Machine-learning estimates (not calculations).

compound; symmetry; method; optical permittivity ε_opt
H8 P4 Si1; P21/c, #14; ML-HSE06; 3.36
Mo2 Na2 O13 W1 Zn3; P-1, #2; ML-r2SCAN and HSE06; 3.12
BaFe2(V2O7)2; C2/c; ML-r2SCAN+U and HSE06; 3.95
double perovskite Sr2InTaO6; -; ML-HSE06; 3.90
Mg3 Na5 O10 Sb2; P1, #1; ML-r2SCAN+U; 3.32
Fe1 La1 Mo1 O6 Y1; Pc, #7; ML-HSE06; 5.77
La2 Sn1 Te6 Zn1; R-3, #148; ML-r2SCANh; 11.2
As2 Pb6 S2 Se11 Si1; P2, #3; ML-r2SCAN and r2SCAN+rVV10; 9.5
erbium oxysulphide (Er2O2S); P-3m1, #164; ML-HSE06; 4.53
CuHg2InS4; Pmn21; ML-HSEsol; 7.96
S2 Sm1 Tl1; R-3m, #166; ML-HSE06; 6.46
As1 Ca2 N1 O7; Cm, #8; ML-r²SCAN; 2.67
Ba3 Ca2 O12 W2 Zn1; P1, #1; ML-r²SCAN; 4.29
LiVBiSe4; C2/c; ML-HSE06; 9.9
Al2 Ba3 S6; C2/c, #15; ML-r2SCAN and r2SCAN+rVV10; 4.39
Ce1 Hf2 O8 Sn1; R-3c, #167; ML-r²SCAN; 5.17